crystal	symmetry	system	method	remark	result
(001) Cs4MnSb2Te8 surface	#2	from the bulk band edges	ML-r2SCAN+rVV10	-	ionization energy 4.2 eV
BePd on top of O-terminated diamond(111)	-	-	ML-r2SCAN with HSE06 band edges	this method failed a lab check	electron barrier 3.3 eV
Cr2GeO4	Fddd	Cr and Ge on each other's sites, charge: 0	ML-r2SCAN+U	-	energy to exchange two nearby atoms 3.0 eV
NbPd3(112) on CdAs2(100)	-	-	ML-r2SCAN+rVV10	this method failed a lab check	work of separation 2.1 J/m²
amorphous Ir67La33 oxynitride with 46% N	-	-	ML-r2SCAN with HSE06's shift	a learned potential made the glass; this method failed a lab check	estimated Tauc gap 2.9 eV
I4/mmm BaO2(001) on P-3m1 La2O3(0001)	-	-	ML-r2SCAN+rVV10 with HSE06 band edges	-	valence offset (film less substrate) 0.3 eV
(107) Co2Pd2Y3 surface	#139	-	ML-r2SCAN	-	work function 3.4 eV
TeO2(110)/Ag2BaGeS4(100)	-	-	ML-r2SCAN+rVV10 with HSE06 band edges	-	valence offset (film less substrate) -1.7 eV
(114) As4Ga2MgSn surface	#121	from the bulk band edges	ML-HSE06	-	ionization energy 5.3 eV
AlP/InGaP (In content 31.25%) interface on AlP(001)	-	-	ML-HSE06+SOC	this method failed a lab check	hole barrier from the first layer into the second -0.7 eV
HgSn2As2	C2/m	-	ML-r2SCAN	-	phonon-limited resistivity at 300 K 43 μΩ cm
Y4AlSi3	Pmm2	(111) surface	ML-r2SCAN	-	adsorption energy of H by r2SCAN -0.7 eV
HfAl3 on top of GaN(10-10)	-	-	ML-r2SCAN with HSE06 band edges	this method failed a lab check	electron barrier 0.6 eV
Bi3O6Sb	#11	-	ML-r2SCAN+rVV10	-	shear modulus 23 GPa
a-Ti0.76Si0.24O2	-	-	ML-r2SCAN+rVV10	a learned potential made the glass	formation energy -3.2 eV/atom
single-layer arsenene/Zr(0001)	-	-	ML-r2SCAN+rVV10 with HSE06 band edges	this method failed a lab check	electron barrier 1.1 eV
Co2Ga7GeY2	#107	-	ML-r2SCAN	-	bulk modulus 99 GPa
Al3Ba3O14Si2Ta	#150	at a temperature of 300 K	ML-r2SCAN	-	isotopically pure lattice thermal conductivity 4 W/(m K)
zinc metastannate (ZnSnO3)	#148	-	ML-r2SCAN+rVV10	-	shear modulus 54 GPa
single-layer MoSSe (Se side down)/HfSiS	-	-	ML-r2SCAN+rVV10	-	unrelaxed work of separation 0.3 J/m²
FeGa3GeNi3Y2	#36	-	ML-r2SCAN	-	plasma frequency 2.6 eV
(110) HfTi surface	#63	-	ML-r2SCAN	-	surface energy 2.1 J/m2
CoSi2(110) on MoO3(100)	-	-	ML-r2SCAN+rVV10	this method failed a lab check	work of separation 1.3 J/m²
cesium monosilicide (CsSi)	#218	-	ML-r2SCAN	-	hole mass 4 m_e
AcNiOsO6	P312	-	ML-r2SCAN+U and HSE06	-	electronic permittivity 5.7
La2Ni3 on top of InGaAs2(001)	-	-	ML-r2SCAN with HSE06 band edges	this method failed a lab check	electron barrier -0.4 eV
(111) AuFeMn surface	#129	-	ML-r2SCAN	-	surface energy 1.5 J/m2
Mo3V4Y2	#14	neutral yttrium monovacancy (v_Y), Y-rich	ML-r2SCAN	-	defect formation energy 3.1 eV
Ba6IrPd2	P21/c	-	ML-r2SCAN	-	energy of formation -0.4 eV/atom
SrF2(111)/Sr3V2O8(01-12), fit 2	-	-	ML-r2SCAN+rVV10 with HSE06 band edges	-	valence offset (film less substrate) -2.1 eV
Hf15MnNi2Rh12	P4/mmm	(112) surface	ML-r2SCAN	-	work function 4.0 eV
Al2Li2SeTe3	#5	-	ML-r2SCAN+rVV10	-	mean lattice thermal conductivity with one isotope of each element at 300 K by the Boltzmann equation in r2SCAN 7 W/(m K)